Cl16 Cs7 Fe4 Fr1 in P21, no. 4 was studied in ML-HSE06, where its estimated Eg^dir (with SOC) equals 3.26 eV.
Tl2Sn3Cl8 in C2/m was studied in ML-r²SCAN+rVV10, where its estimated Eg^dir (with SOC) equals 2.91 eV.
Mg1 O4 Rh2 in Fd-3m, no. 227 was studied in ML-GW (G0W0@r²SCAN), where its estimated Eg^dir (with SOC) equals 2.71 eV.
Within ML-HSE06, K1 O8 Rb3 Te2 in P-3m1, no. 164 is found to have an estimated Eg^dir (with SOC) of 4.81 eV.
Br5 Hg1 K2 Rb1 in I4/mcm, no. 140 was studied in ML-r²SCAN+rVV10, where its estimated Eg^dir (with SOC) equals 2.39 eV.
K1 Li3 O12 Si2 Te2 in R3, no. 146 was studied in ML-HSE06, where its estimated Eg^dir (with SOC) equals 5.25 eV.
ordered CaSe0.5S0.5 in C2, no. 5 was studied in ML-GW (G0W0@r²SCAN), where its estimated Eg^dir (with SOC) equals 4.53 eV.
Within ML-HSE06, Na2 S6 Sn2 U1 in C2/m, no. 12 is found to have an estimated Eg^dir (with SOC) of 1.20 eV.
Within ML-HSE06, Li1 Pd1 Sn1 Y1 in F-43m, no. 216 is found to have an estimated Eg^dir (with SOC) of 1.17 eV.
Within ML-r2SCAN, CdHf(AsO4)2 in I-4m2 is found to have an estimated Eg^dir (with SOC) of 3.93 eV.
Hf1 Li1 Rb1 Se3 in Cmcm, no. 63 was studied in ML-r²SCAN+rVV10, where its estimated Eg^dir (with SOC) equals 1.35 eV.
O6 Rh1 Y3 in R-3, no. 148 was studied in ML-GW (G0W0@r²SCAN), where its estimated Eg^dir (with SOC) equals 3.83 eV.
Rb2SnBaBr6 in R-3 was studied in ML-HSE06, where its estimated Eg^dir (with SOC) equals 3.89 eV.
TlSmSb2Se6 in P21 was studied in ML-HSE06 (remark: 4f levels left out), where its estimated Eg^dir (with SOC) equals 1.34 eV.
K1 La1 Pb3 S3 Se4 Sr2 in C2/m, no. 12 was studied in ML-HSE06, where its estimated Eg^dir (with SOC) equals 1.93 eV.
Within ML-HSE06, O6 Sn1 Tl2 W2 in P-3, no. 147 is found to have an estimated Eg^dir (with SOC) of 2.07 eV.
Fe3 O18 Pb3 Ta1 V2 in P21/c, no. 14 was studied in ML-r2SCAN, where its estimated Eg^dir (with SOC) equals 1.33 eV.
Cs4 Pb9 in P21/m, no. 11 was studied in ML-r2SCAN, where its estimated Eg^dir (with SOC) equals 0.69 eV.
As1 B1 O5 Pb1 in P3121, no. 152 was studied in ML-HSE06, where its estimated Eg^dir (with SOC) equals 5.19 eV.
H2 I1 Na1 Se1 in Pmma, no. 51 was studied in ML-HSE06, where its estimated Eg^dir (with SOC) equals 4.31 eV.
Within ML-HSE06, I2 O5 Sb4 in P21/c, no. 14 is found to have an estimated Eg^dir (with SOC) of 2.92 eV.
Within ML-r2SCAN, Al1 Ba1 O5 P1 in C2/c, no. 15 is found to have an estimated Eg^dir (with SOC) of 5.28 eV.
Within ML-r²SCAN+rVV10, Ga1 In1 S1 Se3 Zn1 in P1, no. 1 is found to have an estimated Eg^dir (with SOC) of 1.80 eV.
Within ML-HSE06, Ca5 Sb4 in Cmce, no. 64 is found to have an estimated Eg^dir (with SOC) of 0.63 eV.